crystal	space group	system	theory	remark	result
Ba2HfTe4	Pbam	(011) face	ML-r2SCAN+rVV10	-	surface energy γ 0.44 J/m²
Hf3Fe3Te2As	P-62m	-	ML-r2SCAN	-	shear modulus G 59 GPa
F-43m BeTe(110) on F-43m BeSe(110)	-	-	ML-r2SCAN+rVV10 with HSE06 band edges	-	valence band offset Ev(film) − Ev(substrate) 1.02 eV
Mo3Ni/a-Al2O3 stack	-	-	ML-r2SCAN	a learned potential made the glass; this method failed a lab check	eWF 4.09 eV
V4GaC2P	P-6m2	-	ML-r2SCAN	-	intraband plasma frequency 3.48 eV
Y4Mn6Al6Pt	P21	(102) face	ML-r2SCAN+rVV10	-	work function 3.71 eV
K3SbSeS3	Cmc21	-	ML-HSE06	-	estimated Eg 2.99 eV
ordered Sc3Ta2.5Nb0.5C5	C2/m	-	ML-r2SCAN	-	intraband plasma frequency 3.08 eV
S2Au2Zn15	R-3m	-	ML-r2SCAN	-	intraband plasma frequency 4.49 eV
FeH10C8O12	P-1	neutral V_O defect, O-rich	ML-r2SCAN+U	-	ΔEf 3.08 eV
LiTlSe	P4/nmm	(101) face, from the bulk band edges	ML-r2SCAN+rVV10	-	E_vac − E_VBM 4.16 eV
KBaGdMo3O12	P4bm	-	ML-r2SCAN+U+rVV10	-	formation energy -2.58 eV per atom